# A fitted model's guesses for materials that may not exist

CsGaSb₄ (P1̄, no. 2)
functional: ML-r²SCAN
modulus of rigidity (G): 11.0 GPa

Sr₃N₂ (R3̄c, no. 167)
functional: ML-r2SCAN+rVV10
modulus of rigidity (G): 27.4 GPa

ordered Cs₀.₂Rb₀.₈H (Immm, no. 71)
functional: ML-r2SCAN+rVV10
modulus of rigidity (G): 8.3 GPa

ZnLaAlSnN₄ (P2₁, no. 4)
functional: ML-r2SCAN+rVV10
modulus of rigidity (G): 62 GPa

La₂Nd₃Sb₁₀Pd₅ (P4/nmm, no. 129)
functional: ML-r²SCAN
modulus of rigidity (G): 32.3 GPa

Y₂HfIr₄Si₃ (P4̄m2, no. 115)
functional: ML-r²SCAN
modulus of rigidity (G): 65 GPa

W₆Pt₆C (Fd3̄m, no. 227)
functional: ML-r²SCAN
modulus of rigidity (G): 149 GPa

CoSnPd₂O₇ (R3̄, no. 148)
functional: ML-r²SCAN
modulus of rigidity (G): 66 GPa

HoEr₂Ga₁₂Si₆ (I4̄, no. 82)
functional: ML-r²SCAN
modulus of rigidity (G): 40.7 GPa

Th₄Sc₈Sn₂As₃S₅ (P2/c, no. 13)
functional: ML-r²SCAN
modulus of rigidity (G): 50 GPa

Sc2Fe3P3C3O21 (P-1)
functional: ML-r2SCAN+U
modulus of rigidity (G): 51 GPa

Sc₃SbTe₃ (Cm, no. 8)
functional: ML-r2SCAN+rVV10
modulus of rigidity (G): 32.2 GPa

LaSc₈N₂O₃ (C2/m, no. 12)
functional: ML-r²SCAN
modulus of rigidity (G): 66 GPa

Ga4BiAl3 (Amm2)
functional: ML-r2SCAN+rVV10
modulus of rigidity (G): 15.0 GPa

Zr₉Mo₃Ir₂Os₇N₆ (Cmm2, no. 35)
functional: ML-r²SCAN
modulus of rigidity (G): 139 GPa

AgSiCrS₄ (Imma, no. 74)
functional: ML-r²SCAN
modulus of rigidity (G): 38.3 GPa